Machine-learning estimates, not calculations

compound & system & theory & binding energy (positive if they attract) (between neutral defects) [eV] \\
\hline
theta-Al2O3 & Ca_Al-Ca_Al complex & ML-estimated HSE06 & 0.54 \\